# ML estimates for possibly hypothetical materials (not calculations)

ML-r2SCAN+rVV10 run on Zr₀.₅₉Hf₀.₂₈Si₀.₁₃OxNy glass (N/(N+O) = 0.25) (remark: a learned potential made the glass) finished: elastic modulus (E) = 144 GPa
ML-r2SCAN+rVV10 run on amorphous Ti79Ta11Ge10 oxide (remark: a learned potential made the glass) finished: elastic modulus (E) = 111 GPa
ML-r2SCAN+rVV10 run on Ge₂₂Sb₆Si₅Te₆₇ glass (remark: a learned potential made the glass) finished: elastic modulus (E) = 20.5 GPa
ML-r2SCAN+rVV10 run on amorphous Cu85Hf10Ta5 oxide (remark: a learned potential made the glass) finished: elastic modulus (E) = 84 GPa
ML-r2SCAN+rVV10 run on amorphous Hf24.7Ta5.2Si2.6O67.5 (remark: a learned potential made the glass) finished: elastic modulus (E) = 134 GPa
ML-r2SCAN+rVV10 run on Al₀.₄₅Zn₀.₂₂Ga₀.₂₁P₀.₁₂O₁.₅₁ glass (remark: a learned potential made the glass) finished: elastic modulus (E) = 108 GPa
ML-r2SCAN+rVV10 run on La₀.₉Al₀.₀₆Si₀.₀₄O₁.₅₂ glass (remark: a learned potential made the glass) finished: elastic modulus (E) = 79 GPa
ML-r2SCAN+rVV10 run on Sb₆₆Se₁₉Te₁₅ glass (remark: a learned potential made the glass) finished: elastic modulus (E) = 26.1 GPa
ML-r²SCAN run on non-crystalline Co₄₉In₂₆Mn₂₅ (remark: a learned potential made the glass; the modulus is about 15% above a fully relaxed glass's) finished: elastic modulus (E) = 96 GPa
ML-r2SCAN+rVV10 run on Si₀.₃₉B₀.₂₉Na₀.₂₆Ti₀.₀₆O₁.₄₆₅ glass (remark: a learned potential made the glass) finished: elastic modulus (E) = 44.7 GPa
ML-r²SCAN run on non-crystalline B₁₉Co₇₅Sc₆ (remark: a learned potential made the glass; the modulus is about 15% above a fully relaxed glass's) finished: elastic modulus (E) = 164 GPa
ML-r2SCAN+rVV10 run on Se₀.₉Te₀.₁ glass (remark: a learned potential made the glass) finished: elastic modulus (E) = 12.4 GPa
ML-r2SCAN+rVV10 run on amorphous W oxide (remark: a learned potential made the glass) finished: elastic modulus (E) = 39.6 GPa
ML-r2SCAN+rVV10 run on Al₀.₆Si₀.₂₁B₀.₁₉O₁.₆₀₅ glass (remark: a learned potential made the glass) finished: elastic modulus (E) = 103 GPa
ML-r²SCAN run on amorphous Co52Fe24B24 (remark: a learned potential made the glass; the modulus is about 15% above a fully relaxed glass's) finished: elastic modulus (E) = 189 GPa
ML-r2SCAN+rVV10 run on Zr₀.₆₄Si₀.₂₅Hf₀.₁₁O₂ glass (remark: a learned potential made the glass) finished: elastic modulus (E) = 118 GPa